According to ML-r²SCAN, CaPrV2Os2O2 (P-43m) (remark: probably metallic, and in good metals electrons carry most of the heat) has a minimal lattice thermal conductivity (k_min) of 0.99 W m-1 K-1.
According to ML-r²SCAN+rVV10, BaAg2SnSe3S (P1, No. 1) has a minimal lattice thermal conductivity (k_min) of 0.402 W m-1 K-1.
At the ML-r²SCAN level, LiTi16Ta5C14O9 (P31m, No. 157) (remark: probably metallic, and in good metals electrons carry most of the heat) shows a minimal lattice thermal conductivity (k_min) of 1.56 W m-1 K-1.
At the ML-r²SCAN level, W2Ni6Rh (Pm) (remark: probably metallic, and in good metals electrons carry most of the heat) shows a minimal lattice thermal conductivity (k_min) of 1.22 W m-1 K-1.
According to ML-r²SCAN, SO3 (P21/c) has a minimal lattice thermal conductivity (k_min) of 0.750 W m-1 K-1.
According to ML-r²SCAN, Ba2Sr2La4Ag4MoOs3 (P3m1, No. 156) (remark: probably metallic, and in good metals electrons carry most of the heat) has a minimal lattice thermal conductivity (k_min) of 0.325 W m-1 K-1.
According to ML-r²SCAN+rVV10, CsPuInPb5Br15 (P-1) has a minimal lattice thermal conductivity (k_min) of 0.229 W m-1 K-1.
According to ML-r²SCAN+rVV10, Ti3Se2 (I4/mmm, No. 139) (remark: probably metallic, and in good metals electrons carry most of the heat) has a minimal lattice thermal conductivity (k_min) of 0.828 W m-1 K-1.
According to ML-r²SCAN+rVV10, SrCuScSe3 (Cmcm, No. 63) has a minimal lattice thermal conductivity (k_min) of 0.626 W m-1 K-1.
At the ML-r²SCAN level, Zr3O3Sb2 (Cm) shows a minimal lattice thermal conductivity (k_min) of 0.818 W m-1 K-1.
According to ML-r²SCAN, DyW6Sn6 (P6/mmm, No. 191) (remark: probably metallic, and in good metals electrons carry most of the heat) has a minimal lattice thermal conductivity (k_min) of 0.757 W m-1 K-1.
At the ML-r²SCAN level, LaAl5 (Cmcm) (remark: probably metallic, and in good metals electrons carry most of the heat) shows a minimal lattice thermal conductivity (k_min) of 0.87 W m-1 K-1.
At the ML-r²SCAN level, Mg6AgPt2 (C2/m, No. 12) (remark: probably metallic, and in good metals electrons carry most of the heat) shows a minimal lattice thermal conductivity (k_min) of 0.685 W m-1 K-1.
According to ML-r²SCAN, Mn3Al12TeSeO3 (P-3m1) (remark: probably metallic, and in good metals electrons carry most of the heat) has a minimal lattice thermal conductivity (k_min) of 1.06 W m-1 K-1.
According to ML-r²SCAN, CaAu2Ga2 (P4/nmm, No. 129) (remark: probably metallic, and in good metals electrons carry most of the heat) has a minimal lattice thermal conductivity (k_min) of 0.484 W m-1 K-1.
At the ML-r²SCAN level, MgZr2Te4 (P2/m, No. 10) (remark: probably metallic, and in good metals electrons carry most of the heat) shows a minimal lattice thermal conductivity (k_min) of 0.493 W m-1 K-1.